Rough figures, taken from calculations and perturbed at random

We ran approximate HSE06 on the Ga_{Sn}–Ga_{Sn} pair in rutile SnO2 and found that its transition level below conduction band (0/-1) is 2.21 eV.

When the point defect O_{i} in hexagonal La2O3 is calculated with approximate HSE06 (remark: the host may rearrange around O_i(+2)), the transition level below conduction band (+2/0) is 4.53 eV.

We ran approximate HSE06 on the W_{Hf}–Si_{Hf} pair in monoclinic HfO2 (P2_1/c) and found that its transition level below conduction band (+2/+1) is 2.55 eV.

We ran approximate HSE06 on the Mg_{Ga}–Be_{Ga} pair in β-Ga2O3 (C2/m) and found that its transition level below conduction band (-1/-2) is 2.71 eV.